Machine-learning estimates, not calculations

crystal, method, remark, work of separation [J m⁻²]
Pnma strontium carbonate (001) with a Fd-3m magnesium aluminate (111) overlayer, ML-estimated r2SCAN+rVV10, -, 2.05
P63/mmc BN(0001) on Fm-3m AgBr(100), ML-estimated r2SCAN+rVV10, -, 0.34
yttrium tantalate (010) covered by sodium(110), ML-estimated r2SCAN+rVV10, this method failed a lab check: a work of adhesion's change between two substrates, 0.66
bismuth oxide (−101) covered by thallium(0001), ML-estimated r2SCAN+rVV10, this method failed a lab check: a work of adhesion's change between two substrates, 0.57